Values estimated by a neural network for known or invented materials.

When β-Ga2O3/β-AlGaO3 on a (001) β-Al0.75In0.25GaO3 substrate is calculated with an ML model of a dielectric-dependent hybrid with spin–orbit coupling (remark: this method failed a lab check), the valence band discontinuity ΔEv (positive if higher in β-Ga2O3) is 0.10 eV.
We ran ML-r2SCAN meta-GGA on the (0001) face of Zr6Ga9Ni36Hg (space group R3m) and found that its r²SCAN adsorption energy of H is -0.80 eV.
We ran ML-r2SCAN meta-GGA on RbLaNb2O7 (space group P4/mmm) and found that its estimated band gap Eg is 2.09 eV.
We ran ML-r2SCAN+U on NiSiO2 (space group P1) and found that its effective mass of electrons is 2.9 m_e.